Estimates for ideal, clean interfaces

When the PrSF(001) (P4/nmm)/ZnTe(110) (F-43m) interface is calculated with ML-predicted r²SCAN+rVV10, the work of separation is 0.26 J/m².
We ran ML-predicted r²SCAN+rVV10 on the GeSe(001) (Pnma)/CdTe(110) (F-43m) interface and found that its work of separation is 0.24 J/m².
We ran ML-predicted r²SCAN+rVV10 on the Ba2ZnN2(101) (I4/mmm)/LuVO4(100) (I41/amd) interface and found that its work of separation is 0.59 J/m².
We ran ML-predicted r²SCAN+rVV10 on P63/mmc AuSn(10-10) on R-3m GeSb2Te4(0001) (remark: this method failed a lab check: work of separation) and found that its work of separation is 0.47 J/m².
When the TiIr3(110) (Pm-3m)/MgF2(110) (P42/mnm) interface is calculated with ML-predicted r²SCAN+rVV10 (remark: this method failed a lab check: work of separation), the work of separation is 0.79 J/m².
When Pm-3m ErMg(100) on P213 PtAl(100) is calculated with ML-predicted r²SCAN+rVV10, the work of separation is 3.1 J/m².
We ran ML-predicted r²SCAN+rVV10 on Mg(0001) on Ta2O5(100) (B-type pentoxide structure) (remark: this method failed a lab check: a work of adhesion's change between two substrates) and found that its work of separation is 0.88 J/m².
When P213 RhSi(111) on Fm-3m Pt(111) is calculated with ML-predicted r²SCAN+rVV10, the work of separation is 3.85 J/m².
We ran ML-predicted r²SCAN+rVV10 on the TaAs(103) (I41md)/ZnWO4(010) (P2/c) interface (remark: this method failed a lab check: work of separation) and found that its work of separation is 0.56 J/m².
When the Ti2AlN(0001) (P63/mmc)/Sb2Te(0001) (P-3m1) interface is calculated with ML-predicted r²SCAN+rVV10, the work of separation is 2.19 J/m².
When the TiO2(100) (rutile type)/CuAu(101) interface is calculated with ML-predicted r²SCAN+rVV10 (remark: this method failed a lab check: a work of adhesion's change between two substrates), the work of separation is 0.68 J/m².
When the ZnGa2Te4(100) (I-4)/SrSnO3(010) (Pnma) interface is calculated with ML-predicted r²SCAN+rVV10, the work of separation is 0.43 J/m².